Estimated by a model fitted to DFT

cubic AuZn(110)/tetragonal Ni₃P(101) interface
functional: ML-predicted r2SCAN+rVV10
work of separation: 2.73 J/m²

orthorhombic HfSi(210)/PbFCl-type BaHBr(001) interface
functional: ML-predicted r2SCAN+rVV10
remark: this method failed a lab check: work of separation
work of separation: 0.43 J/m²

hexagonal AlB₂(101̄2)/NaCl-type NdS(100) interface
functional: ML-predicted r2SCAN+rVV10
work of separation: 1.67 J/m²

NaCl-type LaBi(100)/monoclinic MgWO₄(010) interface
functional: ML-predicted r2SCAN+rVV10
remark: this method failed a lab check: work of separation
work of separation: 0.97 J/m²

perovskite LaRhO₃(001)/orthorhombic Sr₂Nb₂O₇(010) interface
functional: ML-predicted r2SCAN+rVV10
work of separation: 1.19 J/m²

Fm-3m Ir(110) on R-3m KHoS2(0001)
functional: ML-predicted r2SCAN+rVV10
remark: this method failed a lab check: work of separation
work of separation: 0.67 J/m²

cementite-type Cr₃C(001)/orthorhombic CrB(111) interface
functional: ML-predicted r2SCAN+rVV10
work of separation: 6.2 J/m²

orthorhombic V₃B₄(112)/tetragonal Ta₂Ni(110) interface
functional: ML-predicted r2SCAN+rVV10
work of separation: 5.24 J/m²